Properties predicted by machine learning for known or invented materials

Compound, Space group, Functional, Average plasma frequency ωp [eV]
Nb3CrGa2CuNi3, Immm, "ML-r²SCAN, from the Fermi surface", 2.50